Estimates, from a fitted model

Columns: ML-estimated enthalpy of formation from the elements [eV/atom]; ML-estimated bulk modulus [gigapascals]
NaBiF₄ -2.61 54
Zn₂Sb -0.04 52
ZrFe₃ -0.19 138
Cr₁₀Sn₃ (space group P6₃/m) 0.05 119
FeAg₂SnSe₄ -0.31 48.0
SiAg 0.09 92
YCr5 0.07 117
LiSm₃F₁₀ -4.20 85
CaBi -0.88 36.2
GeP2H18Te6F4 -0.47 11.3
BaS₆ -0.73 17.7
InO2 -1.53 187
GePBr₇ -0.54 7.9
Na2Ge2O5 -2.05 56
RbHCl2 (space group I4/mcm) -1.53 14.0
PWF₉ -2.59 15.1